- (2 0 -1)-oriented VAuGa surface (C2/m): ML-DFT-r2SCAN electron work function 4.41 eV
- CrB on O-terminated diamond(110): ML-r2SCAN with HSE06 band edges (remark: this method failed a lab check) n-SBH 3.14 eV